These calculated values have been blurred a little, so none is exact

- HfO2 [Pca21], nearest-neighbour pair of the Ta_Hf substitutional defect and interstitial H: approximate HSE06 position of the -1/-2 level above the VBM 5.28 eV